## Ca4Ir2Zn (space group #8)
ML-r²SCAN results
resistivity–mean free path product (ρλ): 33.7 ×10⁻¹⁶ Ω m²